SrThIr4(110) surface (F-43m); ML-DFT-r2SCAN; surface energy σ: 1.71 J m⁻²
4H-SiC/Ti0.6Si0.4O1.71N0.19 interface; ML-r2SCAN with hybrid band edges (remark: a learned potential made the glass; this method failed a lab check); CBO (barrier for electrons): 0.24 eV
Ti3V2MoB12(10-12) surface (P6/mmm); ML-DFT-r2SCAN; surface energy σ: 2.49 J m⁻²
(H3O)4WNbF12 (P-1); ML-r2SCAN+rVV10; G-modulus: 8.2 GPa
a-Ge40As19Se41 (at.%); ML-r2SCAN+rVV10 (remark: a learned potential made the glass); ρ: 4.72 g/cm³
PmTaBr8 (P4/mmm); ML-DFT-HSE06 (remark: 4f levels left out); predicted electronic band gap: 2.23 eV
Ca3Ni3Sn2 (Pnma), neutral Vac_{Ca}, in the calcium-rich limit; ML-DFT-r2SCAN; formation enthalpy: 2.10 eV
TlVMoO7 (R-3); ML-r2SCAN+U (remark: without LO-TO splitting); highest-frequency Γ mode without LO–TO splitting: 983 cm^-1
C12H16N2O2S (P-1); ML-DFT-r2SCAN; high-frequency dielectric constant ε_∞ (r2SCAN): 2.82
Sc(10-10) contact to GaTe monolayer; ML-r2SCAN+rVV10; unrelaxed separation energy per unit area: 4.79 J m⁻²
Ti12Nb56Ni3 (I4/mmm), (100) surface; ML-DFT-r2SCAN; surface energy σ: 2.21 J m⁻²
SnGeS3 (P21/c); ML-DFT-r2SCAN; high-frequency dielectric constant ε_∞ (r2SCAN): 7.19
Mg2Si5O12 (P2/c); ML-DFT-r2SCAN; hole effective mass m_p*: 8.5 m_e
V2AlC/AlGaAs2(001) stack; ML-DFT-r2SCAN; interfacial energy σ: 1.01 J m⁻²
Sr2VMoO6 (P21/c), interchange of one V atom and one Mo atom, charge: 0; ML-r2SCAN+U; formation energy of a close antisite pair: 0.53 eV
Mg6ZrSeS9 (Fm-3m); ML-DFT-r2SCAN (remark: without LO-TO splitting); highest-frequency Γ mode without LO–TO splitting: 374 cm^-1
SrHfO3/SrSnO3 heterostructure on a (001) BaSnO3 substrate; an ML model of a dielectric-dependent hybrid + SOC (remark: this method failed a lab check); CBO (second layer relative to the first layer): -2.51 eV
TiAl3 on H-terminated diamond(001); ML-r2SCAN with HSE06 band edges (remark: this method failed a lab check); Schottky barrier to the conduction band: 4.90 eV
Ti5Se4(100)/Cu(111) stack; ML-r2SCAN+rVV10 (remark: this method failed a lab check); ideal work of separation: 1.23 J m⁻²
amorphous Y0.6Ba0.4O1.3 on GaAs; ML-r2SCAN with hybrid band edges, after melting in r2SCAN (remark: this method failed a lab check); CBO (barrier for electrons): 1.52 eV
SrZn4O5 (I-4); ML-DFT-r2SCAN; G-modulus: 24.7 GPa
bilayer AgC2S2O6F6; ML-r2SCAN+rVV10 (remark: this method failed a lab check); W_sep: 0.157 J m⁻²
TiNb14V14Rh7 (P4/mmm); ML-DFT-r2SCAN; enthalpy of formation: -0.26 eV atom⁻¹
NaTi2TlCrSe6 (C2/m); ML-DFT-HSE06; predicted electronic band gap: 0.56 eV